Estimated by a model fitted to DFT

Formula & Symmetry & System & Method & Remark & Result \\
\hline
monoclinic HfO$_2$ & P2$_1$/c & complex formed by tellurium on the oxygen site and tin on the hafnium site (Te$_{\mathrm{O}}$–Sn$_{\mathrm{Hf}}$) & ML-estimated hybrid DFT (HSE06) & shallow levels aren't counted & transition level above valence band (0/-2) 4.53 eV \\
alpha-quartz SiO2 & P3221 & Al on Si's site next to N on O's site & surrogate hybrid DFT (HSE06) & - & binding energy (positive if they attract) (Al_Si(+1) + N_O(+1) + h⁺ → Al_Si–N_O(+3)) 3.19 eV \\
fcc Al & - & vacancy-assisted diffusion of substitutional nitrogen on aluminum sites & ML-DFT (r2SCAN) & - & migration barrier 1.53 eV \\
zinc-blende SiGe & F-43m & Pd on Si's site next to a vacancy of Ge, an ordered alloy & ML-estimated hybrid DFT (HSE06) & - & binding energy (positive if they attract) (Fermi level at the valence band's top) 1.93 eV \\